These calculated values have been blurred a little, so none is exact

polar orthorhombic HfO2, nearest-neighbour pair of the Al-on-Hf substitution and Zr at a site normally held by Hf by approximate HSE06 (remark: the host may rearrange around Al_Hf–Zr_Hf(+2); the host may rearrange around Al_Hf(+1)) => association energy for Al_Hf(+1) + Zr_Hf(0) + h⁺ → Al_Hf–Zr_Hf(+2) -0.04 eV